Approximate values: calculated results with some random noise added.

Based on approximate r2SCAN+rVV10, the work of separation W$_{sep}$ for the Y$_2$O$_3$(110) (bixbyite structure)–Cu(111) interface (remark: this method failed a lab check: a work of adhesion's change between two substrates) is estimated at 1.4 J/m^2.
Note that the approximate r²SCAN binding energy of the solute-vacancy pair (positive when bound) for Si migration by the vacancy mechanism in W (Im-3m, bcc, on W's site, paired with a vacancy of W) is about 0.48 eV.
Evaluating the E$_v$(WS$_2$) - E$_v$(WTe$_2$) for a bilayer with WTe$_2$ on top of WS$_2$ (remark: this method failed a lab check: barrier for holes) with approximate r2SCAN+rVV10 with HSE06 band edges gives about -1.22 eV.
Turning to vacancy-assisted diffusion of substitutional Zr on Ta sites in bcc tantalum metal (Im$\bar{3}$m, no. 229), the approximate r²SCAN binding energy of the solute-vacancy pair (positive when bound) amounts to 0.47 eV.
Q: What is the approximate HSE06 complex binding energy for ($\mathrm{H_{i}}$-$\mathrm{H_{i}}$)$^{2+}$ from $\mathrm{H_{i}}^{+}$ + $\mathrm{H_{i}}^{+}$ (positive = bound) for interstitial H next to interstitial H in HfSiO4 (I41/amd)? A: about 0.05 eV.
Property: energy barrier for three-dimensional migration; system: $\mathrm{Li_{i}}$ diffusion in tetragonal zirconium dioxide (P4$_2$/nmc, no. 137, q = +1) (remark: The r2SCAN search in the smaller supercell gave a path whose top lies 1.9 eV above this path's highest saddle in that same cell; r2SCAN's barrier changed by +1.64 eV from the smaller supercell to the larger, so it may not be converged in the cell's size; With this defect the whole of the smaller supercell can distort from the tetragonal structure, and fall in r2SCAN by 0.6 eV); approximate r²SCAN value: 1.5 eV.
For a system consisting of vacancy-assisted diffusion of substitutional C on N sites in wurtzite aluminum nitride (P6$_3$mc, no. 186, q = 0), the approximate r²SCAN max. E$_{TS}$ over solute jumps is about 4.89 eV.
With approximate r²SCAN, the minimum energy found with respect to the nearest pair for charge -1 and defect–defect distance 4.54 Å for substitutional Nb on the Hf site next to substitutional Mg on the Hf site in m-hafnia is 0.15 eV.
Next is TaRu on ZnTe(110) (remark: this method failed its lab check), where approximate r2SCAN with HSE06 band edges puts the Φ$_{Bn}$ at 0.73 eV.
We consider a bilayer with CaFI on top of CdCl$_2$ (remark: this method failed a lab check: barrier for holes), for which the approximate r2SCAN+rVV10 with HSE06 band edges E$_v$(CdCl$_2$) - E$_v$(CaFI) is about -1.8 eV.
In approximate r2SCAN+rVV10 with HSE06 band edges, the E$_c$(SbI$_3$) - E$_c$(SnS) associated with SbI3 on SnS is -0.9 eV.
The unrelaxed work of separation for the a-Al$_2$O$_3$–crystalline HfNb interface, with 7 interfacial O atoms per nm² (remark: a learned potential made the glass), according to approximate r²SCAN, is about 2.71 J/m^2.
Next is a missing N atom next to substitutional Ge on the Si site in β-silicon nitride, where approximate HSE06 puts the complex binding energy for ($\mathrm{Ge_{Si}}$-$\mathrm{V_{N}}$)$^{2-}$ from $\mathrm{Ge_{Si}}^{0}$ + $\mathrm{V_{N}}^{2-}$ (positive = bound) at 1.57 eV.
The free energy of solute segregation to grain boundaries obtained with approximate r²SCAN for Au-doped Ti at 850 K is -0.4 eV.
Note on F on O's site next to Mg on Al's site in θ-Al2O3 (C2/m): complex binding energy for neutral defects (positive = bound) with approximate HSE06 is 6.28 eV.
Evaluating the segregation energy E$_{seg}$ from the bulk for Al substituting for Si in plane 2 (site 1, 4 Si neighbors) at the a-Ti$_{0.50}$Si$_{0.50}$/Si interface, sample 23 with approximate HSE06 + spin-orbit coupling gives about -0.7 eV.
For Hf migration by the vacancy mechanism in Al2O3 (R-3c, corundum, on Al's site, paired with a vacancy of Al, charge -2), we find the approximate r²SCAN migration energy barrier E$_m$ parallel to the (0 0 1) plane to be 2.37 eV.
